Rough figures, taken from calculations and perturbed at random

approximate HSE predicts that Ti on Hf's site next to Y on Hf's site in HfO2 in Pca21 has a (−1/0) CTL above the VBM of 0.81 eV.

approximate HSE gives the La<sub>Zr</sub>-Sc<sub>Zr</sub> associate in monoclinic zirconium(IV) oxide in P2<sub>1</sub>/c, monoclinic (remark: the host may rearrange around La_Zr–Sc_Zr(+1); a lower state of La_Zr–Sc_Zr(+1) may be missing; the host may rearrange around La_Zr–Sc_Zr(0)) a (0/+1) CTL above the VBM of 1.02 eV.

approximate HSE gives the As<sub>In</sub> defect in ZB indium monophosphide a (+1/+2) CTL above the VBM of 0.39 eV.

approximate HSE gives N on O's site next to Si on Hf's site in HfZrO4 in Pc (an ordered alloy) a (−1/+2) CTL above the VBM of 2.1 eV.

approximate HSE gives the Br<sub>Te</sub>-V<sub>Cd</sub> associate in zinc-blende cadmium(II) telluride in F-43m, cubic a (−1/+1) CTL above the VBM of 0.01 eV.

approximate HSE gives N on B's site next to interstitial H in h-BN in P63/mmc (remark: the host may rearrange around N_B–H_i(-1)) a (−2/−1) CTL above the VBM of 4.33 eV.

approximate HSE predicts that the Ge<sub>C</sub>-C<sub>i</sub> associate in cubic diamond (carbon) (remark: Ge_C–C_i(-2) may not be converged) has a (−2/−1) CTL above the VBM of 4.76 eV.

approximate HSE gives the Ge<sub>Si</sub>-V<sub>Si</sub> associate in 4H-carborundum (remark: Ge_Si–v_Si(-4) may not be converged; Ge_Si–v_Si can rearrange into a lower defect; at or just beyond a band edge in HSE06) a (−4/−3) CTL above the VBM of 2.79 eV.

approximate HSE gives the Li<sub>Ga</sub>-Mg<sub>Ga</sub> associate in α-gallium mononitride a (−2/−1) CTL above the VBM of 0.91 eV.

approximate HSE gives the Cl<sub>O</sub>-Mg<sub>Al</sub> associate in alpha-aluminum(III) oxide (remark: Cl_O–Mg_Al(-2) has rearranged away from the named sites; the host may rearrange around Cl_O–Mg_Al(-2); at or just beyond a band edge in HSE06) a (−2/0) CTL above the VBM of 8 eV.

approximate HSE gives the Ti<sub>Mg</sub>-V<sub>O</sub> associate in periclase (magnesium monoxide) (remark: Ti_Mg–v_O(+4) may not be converged) a (+3/+4) CTL above the VBM of 1.35 eV.

approximate HSE predicts that the C<sub>Si</sub>-Na<sub>i</sub> associate in α-quartz silicon(IV) oxide in P3<sub>2</sub>21, trigonal (remark: the host may rearrange around C_Si–Na_i(-1); the host may rearrange around C_Si–Na_i(-2); some electrons of C_Si–Na_i(-2) may be the host's own; C_Si–Na_i can rearrange into a lower defect) has a (−2/−1) CTL above the VBM of 7.22 eV.

approximate HSE predicts that a vacancy of Ge next to interstitial H in alpha-quartz GeO2 in P3121 (remark: v_Ge–H_i(+1) can rearrange into a lower defect; v_Ge–H_i can rearrange into a lower defect) has a (0/+1) CTL above the VBM of 2.57 eV.